Estimated by a model fitted to DFT

{"compound": "P-3m1 Ag2F(10-10) on F-43m ZnSe(110)", "method": "ML-predicted r2SCAN+rVV10", "remark": "this method failed a lab check: work of separation", "W_sep [J/m²]": 1.2}
{"compound": "Pnma NiSi(111) on P42/mnm MnF2(101)", "method": "ML-predicted r2SCAN+rVV10", "remark": "this method failed a lab check: work of separation", "W_sep [J/m²]": 0.9}
{"compound": "cubic GaSb (111)A/trigonal MgAl₂C₂ (0001) interface", "method": "ML-predicted r2SCAN+rVV10", "W_sep [J/m²]": 0.8}
{"compound": "trigonal Tm₂O₂S (0001)/monoclinic PbTi₃O₇ (001) interface", "method": "ML-predicted r2SCAN+rVV10", "W_sep [J/m²]": 1.8}
{"compound": "α-BaCu₂S₂ (001)/cubic CdTe (111)B interface", "method": "ML-predicted r2SCAN+rVV10", "W_sep [J/m²]": 0.8}
{"compound": "Pmn21 WTe2(001) on Fm-3m Al(100)", "method": "ML-predicted r2SCAN+rVV10", "W_sep [J/m²]": 0.4}
{"compound": "Cmc21 Ge2ON2(110) on P3121 GeO2(10-10)", "method": "ML-predicted r2SCAN+rVV10", "W_sep [J/m²]": 3.4}
{"compound": "AlB2-type YSi₂ (112̄0)/413 MAX phase AlTi₄N₃ (0001) interface", "method": "ML-predicted r2SCAN+rVV10", "W_sep [J/m²]": 3.3}
{"compound": "hexagonal GaN (101̄0)/tetragonal TlInSe₂ (100) interface", "method": "ML-predicted r2SCAN+rVV10", "W_sep [J/m²]": 0.5}
{"compound": "monoclinic CuAl (001)/tetragonal Rb₂HgO₂ (001) interface", "method": "ML-predicted r2SCAN+rVV10", "remark": "this method failed a lab check: work of separation", "W_sep [J/m²]": 0.4}
{"compound": "413 MAX phase AlTi₄N₃ (0001)/tetragonal ZrO₂ (001) interface", "method": "ML-predicted r2SCAN+rVV10", "remark": "this method failed a lab check: work of separation", "W_sep [J/m²]": 3}
{"compound": "orthorhombic Ti₆Ge₅ (110)/cementite-type Cr₃C (010) interface", "method": "ML-predicted r2SCAN+rVV10", "W_sep [J/m²]": 4.9}
{"compound": "B₂₇-TiB (001)/bcc W (100) interface", "method": "ML-predicted r2SCAN+rVV10", "W_sep [J/m²]": 7.3}
{"compound": "trigonal CaMg₂As₂ (0001)/trigonal CaO₂H₂ (0001) interface", "method": "ML-predicted r2SCAN+rVV10", "W_sep [J/m²]": 0.7}
{"compound": "hexagonal Ti₅Si₃ (0001)/hexagonal Zr (101̄1) interface", "method": "ML-predicted r2SCAN+rVV10", "W_sep [J/m²]": 3.5}
{"compound": "tetragonal AlGaAs₂ (100) [zincblende (110)]/cubic Ba₂MgWO₆ (111) interface", "method": "ML-predicted r2SCAN+rVV10", "W_sep [J/m²]": 1.1}
{"compound": "Mo (110)/YVO₄ (110) interface", "method": "ML-predicted r2SCAN+rVV10", "remark": "this method failed a lab check: a work of adhesion's change between two substrates", "W_sep [J/m²]": 1.7}
{"compound": "Pbam Ru5Si3(110) on Pm-3m RuAl(111)", "method": "ML-predicted r2SCAN+rVV10", "W_sep [J/m²]": 4.8}
{"compound": "β′-NbRu (101)/cubic LuPd (100) interface", "method": "ML-predicted r2SCAN+rVV10", "W_sep [J/m²]": 3.5}
{"compound": "Pt3Sn(111) on TiO2(101) (rutile structure)", "method": "ML-predicted r2SCAN+rVV10", "remark": "this method failed a lab check: a work of adhesion's change between two substrates", "W_sep [J/m²]": 0.9}
{"compound": "tetragonal Pd₄S (001)/tetragonal AlInP₂ (001) [zincblende (100)] interface", "method": "ML-predicted r2SCAN+rVV10", "remark": "this method failed a lab check: work of separation", "W_sep [J/m²]": 2.7}
{"compound": "tetragonal MnAl (001)/perovskite CaSnO₃ (001) interface", "method": "ML-predicted r2SCAN+rVV10", "remark": "this method failed a lab check: work of separation", "W_sep [J/m²]": 2.5}
{"compound": "hexagonal Ti (101̄0)/marcasite-type OsSb₂ (010) interface", "method": "ML-predicted r2SCAN+rVV10", "remark": "this method failed a lab check: work of separation", "W_sep [J/m²]": 3.3}
{"compound": "orthorhombic LaRh (010)/CsCl-type PrCd (110) interface", "method": "ML-predicted r2SCAN+rVV10", "W_sep [J/m²]": 1.5}